Estimates, from a fitted model

# ML-estimated Debye temperature Θ_D [kelvins]; ML-estimated modulus of rigidity [GPa]; ML-estimated average atomic volume [Å^3]; ML-estimated thermal conductivity κ [W/(m K)]
GaCr2: 530 97 12.8 9.4
Bi5RhAu: 126 15.9 27 9.9
Ti2MnAs: 424 76 15.1 7.5
AgDyTe2: 179 21.7 29 0.89
PrNi2Sn0.37P1.63 (I4/mmm): 385 67 15.6 14.0
Tl8Rh5: 185 34.0 20 12.0
HfZnGa (Pnma): 335 74 17.0 16.1
CrSeBr: 213 16.7 23 3.70